These notes report only estimates from a machine-learned model of what the named methods would give, not calculations or measurements. Some random noise has been added.

We report the surrogate HSE06 binding energy (positive if they attract) (between neutral defects) for a defect pair of interstitial Zn and a N substitutional on Ge (Zn$_{\mathrm{i}}$–N$_{\mathrm{Ge}}$) in zinc-blende GeSi (chemically ordered alloy) as about 2.90 eV.
Within the surrogate HSE06 approximation, the overall binding energy for the vacancy-centred Ga4V cluster in Si (remark: all defects neutral) takes the value about 5.2 eV.
Method: surrogate r2SCAN; property: segregation energy per atom (most stable interface position minus a position inside the semiconductor); structure: one Na atom in an interstitial position at the buried interface of Hf3Si2-covered silicon(100) (remark: an idealized interface); value: -1.1 eV.
Q: What is the surrogate HSE06 trapping energy (energy released when the neutral cluster binds one more neutral interstitial) for an extra W atom between lattice sites bound to a dopant-vacancy complex of composition C2V in diamond cubic Si (Fd-3m)? A: 3.9 eV.
Property: segregation energy (negative when the best interface site is more stable than a site inside the semiconductor); system: the C interstitial at the junction of niobium monosulfide and silicon(100) (remark: an idealized interface); surrogate r2SCAN value: -1.8 eV.
With exchange and correlation described by surrogate r²SCAN+rVV10, the relaxed film-substrate work of separation for the lead(111)/Al-terminated Ti2AlC(0001) interface after the addition of 11.0 C atoms per square nanometre (remark: this method has passed no lab check, and failed one on pairs that react) is 0.5 J m-2.
The stepwise interstitial binding energy that surrogate HSE06 assigns to diamond cubic Si (Fd-3m) containing the C interstitial attached to a monovacancy with four Be substituted in its first shell (remark: all defects neutral) is 2.1 eV.
Surrogate r²SCAN+rVV10 predicts the relaxed film-substrate work of separation for the rhodium(111)/zinc oxide (10-10) junction incorporating an amount of S equivalent to 0.62 ML (remark: this method failed a lab check: a work of adhesion's change between two substrates) to be 0.54 J m-2.
According to surrogate r2SCAN, the interfacial segregation energy for Ga on a host lattice site at the interface of silicon(110) with an overlayer of ruthenium (remark: an idealized interface) equals -0.9 eV.
Density functional theory with surrogate HSE06 puts the association energy for neutral defects (energy released on pairing) for a pair made of an As-for-W substitution and a P-for-W substitution in 2H-WS₂ at 1.0 eV.
If surrogate HSE06 is used for a Niᵢ-Clᵢ pair in diamond-cubic germanium (Fd3̄m), the resulting E_bind (positive = bound) for neutral defects is 0.3 eV.
The surrogate r2SCAN number for the segregation energy (final minus initial energy as the dopant leaves the semiconductor interior for the best interface site) of Ru2Si (Co2Si type) on SiGe(100) with a single In atom replacing Si at the interface (remark: an idealized interface) is -0.9 eV.
The surrogate r2SCAN value of the segregation energy (best interface site versus semiconductor bulk, negative values favour pile-up) for one O atom in an interstitial position at the silicon(100) face beneath a layer of Zr3Ga2 (relaxed from COD 1522710) (remark: an idealized interface) is about -2.2 eV.
The table lists the surrogate HSE06 Eb (positive means attraction) for neutral pair from neutral constituents for interstitial Mo next to interstitial O in wurtzite AlN (P63mc) as 4.58 eV.
In surrogate HSE06, the binding energy (positive if they attract) (between neutral defects) associated with the Ti-Zr pair (Ti_i–Zr_In) in InP is 0.79 eV.
Property: relaxed work of separation (cost per unit area of detaching the film, with the impurity on the more favourable face); system: platinum(111) on Pt-terminated PtCoO2(0001) with F at 2.1 atoms per nm² between them (remark: this method has passed no lab check, and failed one on pairs that react); surrogate r²SCAN+rVV10 value: 3.5 J m-2.
